## CaMoON2 [P1, No. 1]
ML-HSE06 results
electronic contribution to the dielectric constant: 8.1

## Sr2GeSe2Te2 [P21/m, No. 11]
ML-HSE06 results
electronic contribution to the dielectric constant: 6.45

## Mg5P2Te2 [Pbam, No. 55]
ML-HSE06 results
electronic contribution to the dielectric constant: 7.08

## LaGdO2Te [Cm, No. 8]
ML-HSE06 results
electronic contribution to the dielectric constant: 5.88

## Ba2Pd(OH)6 [P21/c]
ML-r2SCAN results
ε_∞ (r2SCAN): 3.34

## potassium hexachloroniobate(IV) [I4/mmm, No. 139]
ML-HSE06 results
electronic contribution to the dielectric constant: 3.08

## K3Li(BN)4 [R3c]
ML-HSE06 results
electronic contribution to the dielectric constant: 3.19

## TlPH2Se2 [C2/m]
ML-HSEsol results
electronic contribution to the dielectric constant: 5.59

## MgMnSiS4 [Pnma, No. 62]
ML-HSE06 results
electronic contribution to the dielectric constant: 5.01

## Rb4CdN2 [R-3m, No. 166]
ML-r²SCAN and r²SCAN+rVV10 results
electronic contribution to the dielectric constant: 4.33

## LaO(NO3) [Aem2]
ML-r²SCANh results
electronic contribution to the dielectric constant: 3.00

## Ra3GaSbO7 [P212121, No. 19]
ML-r2SCAN results
electronic contribution to the dielectric constant: 3.72

## Zr3Ni3As4 [I-43d]
ML-r2SCAN results
ε_∞ (r2SCAN): 26.2

## CrCu2Mo3O9 [Pm, No. 6]
ML-HSE06 results
electronic contribution to the dielectric constant: 8.3

## Ag2Cr2GeS6 [C2/m, No. 12]
ML-r²SCAN and HSE06 results
electronic contribution to the dielectric constant: 6.63

## Ca3TiV2SO10 [P-1, No. 2]
ML-r²SCAN+U and HSE06 results
electronic contribution to the dielectric constant: 3.96